Surrogate-model predictions for materials that may not exist (not simulated directly)

Formula & Space group & Theory & Root-mean-square Fermi velocity [×10⁵ m/s] \\
\hline
Hf4IrZn & No. 65 & ML-DFT-r2SCAN & 4.24 \\
Cu4NiS4 & No. 121 & ML-DFT-r2SCAN & 2.36 \\
Hf7Zn22Fe3Ru7Pt14 & Immm & ML-DFT-r2SCAN & 3.27 \\
PuPd5 & No. 216 & ML-DFT-r2SCAN & 2.17 \\
Zr3CoCu2 & No. 65 & ML-DFT-r2SCAN & 3.28 \\
Y4Co19Ir & No. 44 & ML-DFT-r2SCAN & 2.32 \\
V2Co21B6 & No. 225 & ML-DFT-r2SCAN & 1.69 \\
Cu6PtAg & No. 166 & ML-DFT-r2SCAN & 9.0 \\
La2Au3 & No. 64 & ML-DFT-r2SCAN & 3.58 \\
Cd2Ni5Pd5 & No. 191 & ML-DFT-r2SCAN & 3.73 \\
Cu2NiP & No. 82 & ML-DFT-r2SCAN & 3.68 \\
YHfPt2 & No. 123 & ML-DFT-r2SCAN & 5.86 \\
LaCa2H & No. 99 & ML-DFT-r2SCAN & 2.74 \\
Sr6Al5Fe14Ru9 & No. 166 & ML-DFT-r2SCAN & 2.16 \\
Al17Ga3Ag9 & No. 14 & ML-DFT-r2SCAN & 7.28 \\
Pt5Au3 & No. 65 & ML-DFT-r2SCAN & 4.65 \\
Dy6Co2In & Immm & ML-DFT-r2SCAN & 1.98 \\
EuPt & No. 221 & ML-DFT-r2SCAN & 3.22 \\
TaNb2Sn & No. 63 & ML-DFT-r2SCAN & 3.69 \\
VIr4Ga3 & I4/mmm & ML-DFT-r2SCAN & 4.99 \\
Zn11In2AgPd2Pt2Rh & No. 156 & ML-DFT-r2SCAN & 7.88 \\
Sn3Ge4Si & R3m & ML-DFT-r2SCAN & 3.92 \\
Ru6InGa5 & No. 65 & ML-DFT-r2SCAN & 5.04 \\
Mg2Ti3Ni2 & No. 160 & ML-DFT-r2SCAN & 1.96 \\
Sr21La3Cu4Rh8 & No. 71 & ML-DFT-r2SCAN & 2.55 \\
ScCr5As2 & No. 11 & ML-DFT-r2SCAN & 2.07 \\
Mn8Ge & No. 42 & ML-DFT-r2SCAN & 2.79 \\
V3In & Pm-3n & ML-DFT-r2SCAN & 1.66 \\
ScLaAgAu & No. 166 & ML-DFT-r2SCAN & 3.45 \\
Dy8PtSe4S3 & No. 166 & ML-DFT-r2SCAN & 4.10 \\
SrLa4Mg6Ga2 & No. 15 & ML-DFT-r2SCAN & 2.65 \\
HfCrSn2 & No. 6 & ML-DFT-r2SCAN & 3.62 \\